Surrogate-model predictions

zinc-blende SiGe, B incorporated on the Si sublattice next to Se incorporated on the Si sublattice, an ordered alloy / estimated HSE06 / binding energy (positive if they attract) (Fermi level at mid-gap): 0.48 eV
CuAu-I ordered InGaAs2, Y incorporated on the In sublattice next to a vacant In site, an ordered alloy / ML-HSE06 / binding energy (positive if they attract) (Y_In(0) + v_In(-1) → Y_In–v_In(-1)): 0.17 eV
4H-SiC [P63mc, No. 186], Te incorporated on the Si sublattice next to K at an interstitial site / estimated HSE06 / binding energy (positive if they attract) (between neutral defects): 0.51 eV
α-Al2O3 [R-3c], Cu on Al's site next to P on O's site / estimated HSE06 / binding energy (positive if they attract) (Cu_Al(-2) + P_O(-1) → Cu_Al–P_O(-3)): -0.19 eV
zinc-blende InP [F-43m], Sc on In's site next to interstitial Fe / estimated HSE06 / binding energy (positive if they attract) (Sc_In(0) + Fe_i(+2) → Sc_In–Fe_i(+2)): 0.19 eV
wurtzite GaN [P63mc], Fe on Ga's site next to interstitial Cl / ML-predicted HSE06 / binding energy (positive if they attract) (Fermi level at the valence band's top): 0.38 eV
alpha-quartz SiO2, C at an interstitial site next to vanadium at an interstitial site / ML-predicted HSE06 / binding energy (positive if they attract) (between neutral defects): 3.94 eV
Cu2O [Pn-3m, No. 224], F incorporated on the O sublattice next to Zr incorporated on the Cu sublattice / surrogate HSE06 / binding energy (positive if they attract) (F_O(-1) + Zr_Cu(+1) → F_O–Zr_Cu(0)): 1.03 eV
diamond cubic Si [Fd-3m], C on Si's site next to O on Si's site / ML-HSE06 / binding energy (positive if they attract) (C_Si(0) + O_Si(+1) → C_Si–O_Si(+1)): 0.99 eV
zinc-blende ZnSe, Fe incorporated on the Zn sublattice next to Fe at an interstitial site / ML-predicted HSE06 / binding energy (positive if they attract) (Fe_Zn(0) + Fe_i(+1) → Fe_Zn–Fe_i(+1)): 0.36 eV
HfO2 [Pca21], Ti on Hf's site next to interstitial Cu / ML-HSE06 / binding energy (positive if they attract) (Ti_Hf(-2) + Cu_i(-1) → Ti_Hf–Cu_i(-3)): 0.23 eV
wurtzite ZnO [P63mc], Hf on Zn's site next to interstitial Li / ML-HSE06 / binding energy (positive if they attract) (Fermi level at the valence band's top): -0.93 eV
HfZrO4 [Pc, No. 7], Al incorporated on the Hf sublattice next to a vacant O site, an ordered alloy / ML-HSE06 / binding energy (positive if they attract) (Al_Hf(-1) + v_O(-2) → Al_Hf–v_O(-3)): -0.21 eV
zinc-blende GaAs [F-43m, No. 216], Se incorporated on the As sublattice next to Ta incorporated on the Ga sublattice / ML-HSE06 / binding energy (positive if they attract) (Fermi level at the conduction band's bottom): 0.33 eV
2H-AlN, C incorporated on the N sublattice next to Sn incorporated on the Al sublattice / estimated HSE06 / binding energy (positive if they attract) (Fermi level at the conduction band's bottom): -0.07 eV
beta-Si3N4 [P63/m], S on N's site next to a vacancy of N / ML-HSE06 / binding energy (positive if they attract) (S_N(-1) + v_N(-2) → S_N–v_N(-3)): 1.41 eV
h-BN, Ni incorporated on the B sublattice next to a vacant N site / surrogate HSE06 / binding energy (positive if they attract) (Ni_B(-1) + v_N(+1) → Ni_B–v_N(0)): 4.31 eV
bixbyite In2O3 [Ia-3, No. 206], H at an interstitial site next to Mn at an interstitial site / ML-estimated HSE06 / binding energy (positive if they attract) (H_i(+1) + Mn_i(+1) → H_i–Mn_i(+2)): -0.04 eV
bixbyite Sc2O3, Cu incorporated on the Sc sublattice next to Sb incorporated on the Sc sublattice / surrogate HSE06 / binding energy (positive if they attract) (between neutral defects): 3.7 eV
B1 MgO, H at an interstitial site next to K at an interstitial site / ML-HSE06 / binding energy (positive if they attract) (Fermi level at the valence band's top): -0.19 eV
wurtzite BeO [P63mc, No. 186], Ta incorporated on the Be sublattice next to a vacant Be site / ML-estimated HSE06 / binding energy (positive if they attract) (between neutral defects): 10.19 eV
quartz-type GeO2, Sc incorporated on the Ge sublattice next to Mn at an interstitial site / ML-estimated HSE06 / binding energy (positive if they attract) (Sc_Ge(-1) + Mn_i(+2) → Sc_Ge–Mn_i(+1)): 2.28 eV
rutile TiO2 [P42/mnm], Mg on Ti's site next to Si on Ti's site / ML-predicted HSE06 / binding energy (positive if they attract) (Mg_Ti(0) + Si_Ti(0) → Mg_Ti–Si_Ti(0)): 0.43 eV
zinc-blende GaP, S incorporated on the P sublattice next to W incorporated on the Ga sublattice / ML-estimated HSE06 / binding energy (positive if they attract) (S_P(+1) + W_Ga(+1) → S_P–W_Ga(+2)): -0.14 eV